Properties predicted by machine learning (not calculations)

ML-r²SCAN+rVV10 with HSE06 band edges run on film of niobium diselenide (0001) on Ba3P14(010) (remark: this method failed a lab check) finished: p-type barrier height = 0.92 eV
ML-r²SCAN run on tetragonal In3Ba3N5 [P42nm, tetragonal] finished: electron polaron effective mass = 0.249 m_e